Estimated by a model fitted to DFT

At the surrogate r²SCAN+rVV10 level, P4/mmm TaRu(110) on Pmmn Ag3Sn(001) shows a work of separation of 2.93 J m-2. According to surrogate r²SCAN+rVV10, CuAl (10-1)/Cu2GeS3 (010) (remark: this method failed a lab check: work of separation) has a work of separation of 1.47 J m-2. According to surrogate r²SCAN+rVV10, CrB4 (101)/KH (100) (remark: this method failed a lab check: work of separation) has a work of separation of 0.86 J m-2. At the surrogate r²SCAN+rVV10 level, La(001) on KBr(001) (rock salt structure) (remark: this method failed a lab check: a work of adhesion's change between two substrates) shows a work of separation of 0.37 J m-2. According to surrogate r²SCAN+rVV10, ThRh3 (100)/LuPd (110) has a work of separation of 4.28 J m-2. According to surrogate r²SCAN+rVV10, PmPo (100)/PbS (100) (remark: this method failed a lab check: work of separation) has a work of separation of 0.8 J m-2. According to surrogate r²SCAN+rVV10, PbSe (110)/ZnSnSb2 (110) has a work of separation of 0.87 J m-2. According to surrogate r²SCAN+rVV10, MoSi2 (101)/Sr2PdO3 (101) (remark: this method failed a lab check: work of separation) has a work of separation of 0.93 J m-2. According to surrogate r²SCAN+rVV10, I4/mmm Hf3Te2(001) on P-31c Ti3O(0001) has a work of separation of 2.17 J m-2. At the surrogate r²SCAN+rVV10 level, FeB (210)/TiIr3 (100) shows a work of separation of 4.54 J m-2. At the surrogate r²SCAN+rVV10 level, Pr (0001)/Ca2Ge (001) (remark: this method failed a lab check: work of separation) shows a work of separation of 1.27 J m-2. At the surrogate r²SCAN+rVV10 level, P-3m1 Sm2O2S(0001) on R-3 CrI3(0001) shows a work of separation of 0.32 J m-2. At the surrogate r²SCAN+rVV10 level, CaS (100)/KO (010) shows a work of separation of 0.44 J m-2. According to surrogate r²SCAN+rVV10, FePt (101)/NbGa3 (001) has a work of separation of 3.71 J m-2. At the surrogate r²SCAN+rVV10 level, Pt(111) on WSi2(001) (molybdenum disilicide structure) (remark: this method has passed no lab check, and failed one on pairs that react) shows a work of separation of 4.87 J m-2. According to surrogate r²SCAN+rVV10, orthorhombic BaTiO3 (100)/ZnGa2O4 (100) has a work of separation of 2.03 J m-2. At the surrogate r²SCAN+rVV10 level, Y5Ge3 (0001)/NbSi2 (0001) shows a work of separation of 2.68 J m-2. At the surrogate r²SCAN+rVV10 level, R-3m TlSbTe2(0001) on Fd-3m C(111) shows a work of separation of 1.09 J m-2. At the surrogate r²SCAN+rVV10 level, Nb (110)/ZnSe2 (110) (remark: this method failed a lab check: work of separation) shows a work of separation of 3.18 J m-2. According to surrogate r²SCAN+rVV10, Pd3Sn (100)/SnSe (010) (Cmcm) (remark: this method failed a lab check: work of separation) has a work of separation of 1.82 J m-2. According to surrogate r²SCAN+rVV10, YScO3 (001)/OsP2 (010) has a work of separation of 1.52 J m-2. At the surrogate r²SCAN+rVV10 level, Pt2Si3 (0001)/BAs (110) (remark: this method failed a lab check: work of separation) shows a work of separation of 1.87 J m-2. According to surrogate r²SCAN+rVV10, HoMg (110)/ZrMo2 (100) has a work of separation of 3.16 J m-2. According to surrogate r²SCAN+rVV10, Rh(111) on TaN(10−10) (tungsten carbide structure) (remark: this method has passed no lab check, and failed one on pairs that react) has a work of separation of 2.84 J m-2.